Properties predicted by machine learning for known or invented materials (not first-principles results):

| Crystal | Method | Remark | Young's modulus (Y) [GPa] |
|---|---|---|---|
| Si₀.₇₁Ta₀.₂₃B₀.₀₆OxNy glass (N/(N+O) = 0.44) | ML-r2SCAN+rVV10 | a learned potential made the glass | 128 |
| B₂₅Fe₃₅Ni₁₆Ta₂₄ glass | ML-r²SCAN | a learned potential made the glass; the modulus is about 15% above a fully relaxed glass's | 186 |
| Cu₁₆Zr₈₄ glass | ML-r²SCAN | a learned potential made the glass; the modulus is about 15% above a fully relaxed glass's | 65 |
| Zn₀.₈₄Al₀.₁₆O₁.₀₈ glass | ML-r2SCAN+rVV10 | a learned potential made the glass | 92 |
| amorphous Ta53Si23Hf18Bi6 oxide | ML-r2SCAN+rVV10 | a learned potential made the glass | 85 |
| amorphous Zn58Si31Ti11 oxide | ML-r2SCAN+rVV10 | a learned potential made the glass | 85 |
| amorphous P74B22Ti4 | ML-r²SCAN | a learned potential made the glass; the modulus is about 15% above a fully relaxed glass's | 74 |
| amorphous Si64B36 oxynitride with 8% N | ML-r2SCAN+rVV10 | a learned potential made the glass | 55 |